Properties predicted by machine learning for possibly hypothetical materials

crystal, space group, functional, reflectance at 550 nm [%]
SiZrCu, Cmcm, ML-r2SCAN, 49.5
orthorhombic intermetallic Yb₃Rh₃Mg₈, #71, ML-r2SCAN, 63.7
trigonal intermetallic CaZn₃Ga₂, #164, ML-r2SCAN, 64.4
MoZnW, Cmme, ML-r2SCAN, 57.2
orthorhombic scandium tungsten sulfide ScW₂S₆, #72, ML-r2SCAN+rVV10, 31.9
tetragonal intermetallic MnIrZn₂, #139, ML-r2SCAN, 51.2
tetragonal intermetallic V₄CrNi, #123, ML-r2SCAN, 57.2
orthorhombic As4 Si1 Zn3, #71, ML-r2SCAN+rVV10, 34.8